crystal	functional	remark	mean bond length [Å]
43.9Ta2O5·56.1HfO2 glass	ML-r2SCAN+rVV10	a learned potential made the glass	2.026
31.2La2O3·61.1SiO2·7.6Ta2O5 glass	ML-r2SCAN+rVV10	a learned potential made the glass	2.187